These calculated values have been blurred a little, so none is exact

compound & symmetry & case & theory & remark & result \\
\hline
ordered Hf$_{0.5}$Zr$_{0.5}$O$_2$ & No. 7 & missing Hf atom complexed with Si substituting for Hf, ordered alloy & approximate HSE & Si_Hf–v_Hf(+1) can rearrange into a lower defect; the host may rearrange around Si_Hf–v_Hf(+1); a lower state of Si_Hf–v_Hf(+1) may be missing; the host may rearrange around Si_Hf–v_Hf(0) & (+1/0) defect level above the top of the valence band 0.82 eV \\
carbon & No. 227 & substitutional Sn dopant complexed with a substitutional B dopant & approximate HSE & - & (0/-1) defect level above the top of the valence band 1.94 eV \\
zirconium(IV) silicate & No. 141 & interstitial H atom complexed with a missing Zr atom & approximate HSE & - & (-1/-3) defect level above the top of the valence band 1.65 eV \\
ferroelectric orthorhombic hafnium(IV) oxide & - & Zr substituting for Hf complexed with Ti substituting for Hf & approximate HSE & - & (+2/+1) defect level above the top of the valence band 0.27 eV \\
aluminium nitride & - & missing N atom & approximate HSE & at or just beyond a band edge in HSE06 & (-2/-3) defect level above the top of the valence band 5.78 eV \\
rutile germanium(IV) oxide & - & missing O atom complexed with N substituting for O & approximate HSE & - & (+2/+1) defect level above the top of the valence band 1.48 eV \\
gallium mononitride & - & Mg substituting for Ga complexed with Ca substituting for Ga & approximate HSE & the host may rearrange around Ca_Ga–Mg_Ga(+1) & (+1/0) defect level above the top of the valence band 0.38 eV \\
baddeleyite (zirconium(IV) oxide) & - & Mg substituting for Zr complexed with Hf substituting for Zr & approximate HSE & the host may rearrange around Hf_Zr–Mg_Zr(+1) & (+1/0) defect level above the top of the valence band 1.47 eV \\
beta-trisilicon tetranitride & - & missing N atom complexed with C substituting for Si & approximate HSE & C_Si–v_N(-3) can rearrange into a lower defect; C_Si–v_N can rearrange into a lower defect & (-2/-3) defect level above the top of the valence band 5.07 eV \\
elemental silicon & - & substitutional Te dopant complexed with a substitutional Al dopant & approximate HSE & - & (+1/0) defect level above the top of the valence band 1.1 eV \\
diamond-cubic Ge & Fd-3m & Bi on Ge's site next to C on Ge's site & approximate HSE & - & (0/-1) defect level above the top of the valence band 0.59 eV \\
beta-carborundum & - & B substituting for C complexed with B substituting for C & approximate HSE & at or just beyond a band edge in HSE06 & (+4/+1) defect level above the top of the valence band -0.4 eV \\
aluminium arsenide & - & Si substituting for Al complexed with Si substituting for Al & approximate HSE & - & (+2/0) defect level above the top of the valence band 1.69 eV \\
hexagonal lanthanum sesquioxide & No. 164 & Hf substituting for La complexed with Al substituting for La & approximate HSE & the host may rearrange around Al_La–Hf_La(+2) & (+2/+1) defect level above the top of the valence band 0.26 eV \\
2H-moly disulfide & - & missing Mo atom complexed with a missing Mo atom & approximate HSE & v_Mo–v_Mo(-3) may not be converged; v_Mo–v_Mo can rearrange into a lower defect & (-2/-3) defect level above the top of the valence band 1.11 eV \\
β-gallium sesquioxide & - & missing Ga atom complexed with S substituting for O & approximate HSE & S_O–v_Ga can rearrange into a lower defect & (0/-1) defect level above the top of the valence band 2.59 eV \\
corundum (aluminum(III) oxide) & - & Zn substituting for Al complexed with N substituting for O & approximate HSE & N_O–Zn_Al(+4) may not be converged; the host may rearrange around N_O–Zn_Al(+3) & (+4/+3) defect level above the top of the valence band 0.36 eV \\
gallium monoarsenide & - & Sn substituting for Ga complexed with Cu substituting for Ga & approximate HSE & - & (0/-1) defect level above the top of the valence band 0.22 eV \\
h-BN & P63/mmc & Be on B's site next to Be on B's site & approximate HSE & - & (-1/-2) defect level above the top of the valence band 2.29 eV \\
indium gallium zinc oxide & No. 10 & missing Ga atom complexed with Sn substituting for In, ordered alloy & approximate HSE & the host may rearrange around Sn_In–v_Ga(+1) & (+1/-1) defect level above the top of the valence band 1.06 eV \\
α-quartz SiO2 & P3221 & C on O's site next to Zr on Si's site & approximate HSE & C_O–Zr_Si(-1) has rearranged away from the named sites & (0/-1) defect level above the top of the valence band 3.84 eV \\
bixbyite diindium trioxide & - & F substituting for O complexed with C substituting for O & approximate HSE & - & (+1/-1) defect level above the top of the valence band 2.34 eV \\
sinoite (disilicon dinitride oxide) & - & interstitial H atom complexed with an O-on-N antisite & approximate HSE & O_N–H_i(+2) is lower with its parts further apart & (+2/0) defect level above the top of the valence band 1.95 eV \\
zinc telluride & - & missing Te atom complexed with P substituting for Te & approximate HSE & the host may rearrange around P_Te–v_Te(-1); P_Te–v_Te can rearrange into a lower defect & (+1/-1) defect level above the top of the valence band 0.99 eV \\